A fitted model's guesses for real and hypothetical materials (not calculations)

ML-r²SCAN with HSE06 band edges predicts that phosphorus on the oxygen site in Hf3O3P2 (space group Cm) (remark: further charges may be stable) has a transition level above valence band (0/-1) of 0.49 eV.